formula & theory & remark & density [g/cm³] \\
\hline
a-Mo$_{0.41}$Pt$_{0.1}$N$_{0.49}$ & ML-r2SCAN & a learned potential made the glass & 9.14 \\
a-Si$_{0.69}$Ba$_{0.18}$Ti$_{0.13}$O$_{1.82}$ & ML-r²SCAN+rVV10 & a learned potential made the glass & 3.12 \\
a-Zr$_{0.51}$Si$_{0.41}$Ba$_{0.08}$O$_{1.92}$ & ML-r²SCAN+rVV10 & a learned potential made the glass & 4.15 \\
a-In$_{0.57}$Sn$_{0.29}$Lu$_{0.14}$O$_{1.645}$ & ML-r²SCAN+rVV10 & a learned potential made the glass & 7.16 \\
amorphous Co83Y10Al7 & ML-r2SCAN & a learned potential made the glass & 7.66 \\
amorphous Si72Al15Zr13 oxynitride with 37% N & ML-r²SCAN+rVV10 & a learned potential made the glass & 3.12 \\
Zr$_{0.63}$Ni$_{0.14}$Cu$_{0.13}$Ta$_{0.1}$ metallic glass & ML-r2SCAN & a learned potential made the glass & 7.88 \\
amorphous Hf39Y22Al20Mo19 oxide & ML-r²SCAN+rVV10 & a learned potential made the glass & 6.66 \\
a-Y$_{0.71}$Al$_{0.29}$O$_{1.5}$ & ML-r²SCAN+rVV10 & a learned potential made the glass & 4.66 \\
a-Hf$_{0.61}$Sc$_{0.3}$Sn$_{0.09}$O$_{1.85}$ & ML-r²SCAN+rVV10 & a learned potential made the glass & 7.75 \\
Al$_{0.56}$Mo$_{0.44}$ metallic glass & ML-r2SCAN & a learned potential made the glass & 6.25 \\
amorphous Si64Mg22P14 oxide & ML-r²SCAN+rVV10 & a learned potential made the glass & 2.42 \\
a-Si$_{0.81}$Zn$_{0.19}$O$_{1.81}$ & ML-r²SCAN+rVV10 & a learned potential made the glass & 2.58 \\
a-Al$_{0.57}$Si$_{0.27}$Ba$_{0.16}$O$_{1.555}$ & ML-r²SCAN+rVV10 & a learned potential made the glass & 3.28 \\
amorphous N53Co47 & ML-r2SCAN & a learned potential made the glass & 5.77 \\
Ni$_{0.84}$B$_{0.16}$ metallic glass & ML-r2SCAN & a learned potential made the glass & 8.59 \\
a-Hf$_{0.31}$Ti$_{0.3}$Al$_{0.24}$Ge$_{0.15}$O$_{1.88}$ & ML-r²SCAN+rVV10 & a learned potential made the glass & 5.74 \\
amorphous Ge52P12Te15Se21 & ML-r²SCAN+rVV10 & a learned potential made the glass & 4.91 \\
amorphous Mo93Si7 oxide & ML-r²SCAN+rVV10 & a learned potential made the glass & 4.43 \\
a-Mn$_{0.55}$B$_{0.45}$ & ML-r2SCAN & a learned potential made the glass & 6.08 \\
amorphous Si62Zn16Y12Hf10 oxynitride with 80% N & ML-r²SCAN+rVV10 & a learned potential made the glass & 4.43 \\
amorphous In59Ga24Zn17 oxide & ML-r²SCAN+rVV10 & a learned potential made the glass & 6.35 \\
amorphous Se23Ge5Te62S10 & ML-r²SCAN+rVV10 & a learned potential made the glass & 5.13 \\
a-Ge$_{0.24}$Si$_{0.34}$Se$_{0.42}$ & ML-r²SCAN+rVV10 & a learned potential made the glass & 3.85 \\
amorphous silicon zirconium oxynitride (Zr/(Si+Zr) = 0.21, N/(N+O) = 0.49) & ML-r²SCAN+rVV10 & a learned potential made the glass & 3.36 \\
amorphous Si54Al27B19 oxide & ML-r²SCAN+rVV10 & a learned potential made the glass & 2.27 \\
a-Ge$_{0.35}$As$_{0.22}$Te$_{0.17}$S$_{0.26}$ & ML-r²SCAN+rVV10 & a learned potential made the glass & 4.41 \\
a-B$_{0.3}$Al$_{0.28}$Si$_{0.22}$W$_{0.2}$O$_{1.91}$ & ML-r²SCAN+rVV10 & a learned potential made the glass & 3.28 \\
a-Hf$_{0.76}$Ti$_{0.14}$Sr$_{0.1}$O$_{1.9}$ & ML-r²SCAN+rVV10 & a learned potential made the glass & 8.22 \\
amorphous silicon aluminum oxynitride (Al/(Si+Al) = 0.08, N/(N+O) = 0.08) & ML-r²SCAN+rVV10 & a learned potential made the glass & 2.33 \\
amorphous Cu51Si34P15 & ML-r2SCAN & a learned potential made the glass & 5.30 \\
amorphous Si31Al28Y24Fe17 oxide & ML-r²SCAN+rVV10 & a learned potential made the glass & 3.72 \\